A fitted model's guesses for materials that may not exist (not first-principles results).

## hexagonal Ni6WSc2 (space group P63/mmc, hexagonal), (11-20) surface
ML-r²SCAN results
vacuum work function: 4.2 eV

## tetragonal GaRe3Ru2 (space group P4/mmm, tetragonal), (001) surface
ML-PBEsol results
vacuum work function: 4.3 eV

## orthorhombic In3AuMn2Ti3Li2 (space group Imm2, orthorhombic), (110) surface
ML-r²SCAN results
vacuum work function: 3.6 eV

## Zr2IrZn (space group P21/m), (102) surface
ML-r²SCAN results
vacuum work function: 3.9 eV